Surrogate-model predictions

[ML-estimated r2SCAN+rVV10] Cmmm Nb5B6(010) on Pnma Co2Si(100): work of separation = 5.97 J/m^2